Rough figures, taken from calculations and perturbed at random.

Based on approximate HSE06, the (0/−2) charge transition level below the CBM for a defect pair of C substituting for Al and C substituting for Al in α-Al2O3 (remark: the host may rearrange around C_Al–C_Al(0); C_Al–C_Al(0) may not be converged) is estimated at about 2.5 eV.
Approximate HSE06 donor ionization energy (+1/0) for a defect pair of Mn substituting for Ga and Sn substituting for Ga in wurtzite GaN (P63mc): about 1.97 eV.
What does approximate HSE06 give for the (+2/+1) charge transition level below the CBM of interstitial H next to interstitial N in wurtzite GaN (P63mc)? about 3.05 eV.
Approximate PBE0 predicts the (+2/+1) charge transition level below the CBM for a defect pair of Mo substituting for In and Sn substituting for In in bixbyite In2O3 (remark: at or just beyond a band edge in HSE06) to be 0.34 eV.
Density functional theory with approximate HSE06 puts the (0/−1) charge transition level below the CBM for a defect pair of Ag substituting for Zn and Li substituting for Zn in zincite (OZn) at about 2.13 eV.
For reference, the approximate HSE06 (0/−2) charge transition level below the CBM for a defect pair of La substituting for Hf and the H interstitial in monoclinic HfO4Zr (Pc, modeled as an ordered alloy) is about 1.89 eV.
Based on approximate HSE06, the (+2/+1) charge transition level below the CBM for O on N's site next to Zr on Al's site in wurtzite AlN (P63mc) is estimated at about 2.33 eV.
Method: approximate HSE06; property: (+2/0) charge transition level below the CBM; structure: a defect pair of the H interstitial and the H interstitial in tetragonal HfO4Si (I41/amd); value: 3.37 eV.
Going by approximate HSE06, the donor ionization energy (+1/0) for N on C's site next to interstitial C in C (Fd-3m) should be about 4.7 eV.
Going by approximate HSE06, the donor ionization energy (+1/0) for a defect pair of C substituting for Si and the H interstitial in zinc-blende GeSi (modeled as an ordered alloy) (remark: C_Si–H_i(+1) can rearrange into a lower defect; C_Si–H_i can rearrange into a lower defect) should be about 0.87 eV.
Note that the approximate HSE06 donor ionization energy (+1/0) for Te on Si's site next to Te on Si's site in diamond cubic Si (Fd-3m) is about -0.6 eV.
The predicted (0/−1) charge transition level below the CBM for a defect pair of Cu substituting for Zn and Li substituting for Zn in zincite (OZn), using approximate HSE06, is about 1.9 eV.
